According to ML-r²SCAN, amorphous Hf49Nb28Co23 oxide (remark: a learned potential made the glass) has a static relative permittivity of 19.2.
According to ML-r²SCAN, monoclinic Ag₂Br₈Mg₃ (Cm) has a modulus of rigidity of 9.2 GPa.
At the ML-r²SCAN level, Pd3Cu on amorphous HfO2 (remark: a learned potential made the glass) shows an unrelaxed work of separation of 1.36 J m⁻².
At the ML-r²SCAN level, amorphous Zr₀.₈₇Fe₀.₁₃ alloy (remark: a learned potential made the glass; the modulus is about 15% above a fully relaxed glass's) shows a Young's modulus of 63 GPa.
According to ML-HSE, PtTi3Mg6 (P-6m2) has an estimated VBM–CBM gap of 0.00 eV.
According to ML-r²SCAN, monoclinic Re₂Rh₃W (P2/c) has an estimated VBM–CBM gap of 0.00 eV.
According to ML-r²SCAN, a-Ga₀.₇₅Zn₀.₂₅O₁.₃₈ (remark: a learned potential made the glass) has a static relative permittivity of 11.5.
At the ML-r²SCAN level, rhombohedral C₃Mo₅Sb₂ (R3̄m) shows a K_0 of 194 GPa.